ML-r²SCAN gives BaIn2 in P4/mmm an elastic modulus c13 of 18 GPa. ML-r²SCAN gives Sr2La3Al6Zn5Ag8 in I-4m2 an elastic modulus c13 of 52 GPa.